Surrogate-model predictions.

Mg4Al4V2O15 [P21/c] was studied in ML-r²SCAN, where its εs equals 9.1.
EuHf6WO16 [P1] was studied in ML-r2SCAN and HSE06, where its εs equals 21.5.